Estimates, from a fitted model

compound | ML-estimated thermal conductivity [W/(m K)]
BeSnAs2 is 11.1
scandium silver telluride (ScAgTe$_{2}$) is 1.00
PrBSe3 is 1.26
CeRu4Sb0.05P11.95 is 10.5
lanthanum tin fluoride (LaSn$_{2}$F$_{11}$) is 1.82
praseodymium cadmium sulfide (Pr$_{2}$CdS$_{4}$) is 1.59
strontium iron phosphide (SrFe$_{4}$P$_{12}$) is 9.0
lead barium oxide (Pb$_{1.94}$Ba$_{0.06}$O$_{3}$) is 1.22